Surrogate-model predictions

surrogate HSE06 predicts that the complex formed by substitutional C on the O site and N in an interstitial position in α-quartz SiO2 (P3_221, #154) has a binding energy (positive if they attract) (C_O(+1) + N_i(+1) → C_O–N_i(+2)) of 3.74 eV.